Estimates for ideal, clean interfaces

With ML-r²SCAN+rVV10, we obtain for P$\bar{3}$m1 TiTe$_{2}$(0001) with a Cmcm ScSi(010) overlayer a work of interfacial separation of 1.26 J m⁻².
Calculations on Pm$\bar{3}$m SrMg(111) with a Pm$\bar{3}$m Pd$_{3}$Sn(111) overlayer with ML-r²SCAN+rVV10 yield a work of interfacial separation of 2.37 J m⁻².
With ML-r²SCAN+rVV10, we obtain for Fm$\bar{3}$m ScSe(100) with a Pnma Ru$_{2}$Si(001) overlayer a work of interfacial separation of 2.6 J m⁻².
Calculations on P6$_{3}$/mcm Y$_{5}$Ge$_{3}$(10$\bar{1}$0) with a P4/mmm CoPt(001) overlayer with ML-r²SCAN+rVV10 yield a work of interfacial separation of 3.88 J m⁻².
With ML-r²SCAN+rVV10, we obtain for Fddd TiGe$_{2}$(010) with a P4/mmm CuAu(101) overlayer a work of interfacial separation of 2.29 J m⁻².
With ML-r²SCAN+rVV10, we obtain for Pnma SrHfO$_{3}$(010) with a Fm$\bar{3}$m Co(100) overlayer (remark: this method failed a lab check: work of separation) a work of interfacial separation of 1.39 J m⁻².
Calculations on P21/m NbSe3(10-1) on Fm-3m Li2S(111) with ML-r²SCAN+rVV10 (remark: this method failed a lab check: work of separation) yield a work of interfacial separation of 0.28 J m⁻².
Calculations on P4/mmm TiAlN$_{2}$(001) [rock salt (100)] with a P4/mmm TaRu(111) overlayer with ML-r²SCAN+rVV10 yield a work of interfacial separation of 3.37 J m⁻².
Calculations on Fm$\bar{3}$m Co(111) with a Pm$\bar{3}$m LaZn(110) overlayer with ML-r²SCAN+rVV10 yield a work of interfacial separation of 3.15 J m⁻².
Calculations on Fm-3m Ag(100) on P42/mnm RuO2(110) with ML-r²SCAN+rVV10 yield a work of interfacial separation of 1.49 J m⁻².
Calculations on Pm-3m TmIn3(100) on P63/m Nb3Se4(10-10) with ML-r²SCAN+rVV10 yield a work of interfacial separation of 1.45 J m⁻².
With ML-r²SCAN+rVV10, we obtain for Ir(001) deposited on delafossite-structured PtCoO$_{2}$(11$\bar{2}$0) (remark: this method has passed no lab check, and failed one on pairs that react) a work of separation (WoS) of 3.06 J m⁻².
Calculations on P2$_{1}$/m Pt$_{6}$Si$_{5}$(001) with a Pa$\bar{3}$ PdAs$_{2}$(100) overlayer with ML-r²SCAN+rVV10 yield a work of interfacial separation of 2.14 J m⁻².
With ML-r²SCAN+rVV10, we obtain for Pnma YScO$_{3}$(110) with a P2$_{1}$/c MoO$_{2}$(010) overlayer (remark: this method failed a lab check: work of separation) a work of interfacial separation of 2.12 J m⁻².
Calculations on R$\bar{3}$m CaUO$_{4}$(01$\bar{1}$2) with an I4/mcm Cr$_{5}$B$_{3}$(112) overlayer with ML-r²SCAN+rVV10 (remark: this method failed a lab check: work of separation) yield a work of interfacial separation of 2.77 J m⁻².
Calculations on R$\bar{3}$ MnTiO$_{3}$(01$\bar{1}$2) with an Im$\bar{3}$m Mo(110) overlayer with ML-r²SCAN+rVV10 (remark: this method failed a lab check: work of separation) yield a work of interfacial separation of 2.2 J m⁻².
Calculations on P4$_{2}$/n Hf$_{3}$Ge(110) with a Pbam Ru$_{5}$Si$_{3}$(010) overlayer with ML-r²SCAN+rVV10 yield a work of interfacial separation of 5.28 J m⁻².
With ML-r²SCAN+rVV10, we obtain for P6$_{3}$/mmc Co(10$\bar{1}$0) with a Cmcm TaB(001) overlayer a work of interfacial separation of 4.18 J m⁻².
With ML-r²SCAN+rVV10, we obtain for Al(111) deposited on scheelite-structured PbWO$_{4}$(001) (remark: this method failed a lab check: a work of adhesion's change between two substrates) a work of separation (WoS) of 0.95 J m⁻².
With ML-r²SCAN+rVV10, we obtain for P6/mmm MgB2(10-11) on I4/mmm WSi2(101) a work of interfacial separation of 3.97 J m⁻².
With ML-r²SCAN+rVV10, we obtain for R$\bar{3}$m Y$_{2}$C(10$\bar{1}$4) with a P6$_{3}$/mcm Hf$_{5}$Si$_{3}$(10$\bar{1}$0) overlayer a work of interfacial separation of 2.42 J m⁻².
With ML-r²SCAN+rVV10, we obtain for P6$_{3}$/mmc CuS(0001) with a Fm$\bar{3}$m Ni(110) overlayer a work of interfacial separation of 2.87 J m⁻².
Calculations on R$\bar{3}$m CuGaO$_{2}$(01$\bar{1}$2) with a P6$_{3}$/mmc AgCoO$_{2}$(10$\bar{1}$0) overlayer with ML-r²SCAN+rVV10 yield a work of interfacial separation of 1.41 J m⁻².
Calculations on Im$\bar{3}$m Ta(100) with a P4/mcc TaTe$_{4}$(100) overlayer with ML-r²SCAN+rVV10 yield a work of interfacial separation of 2.92 J m⁻².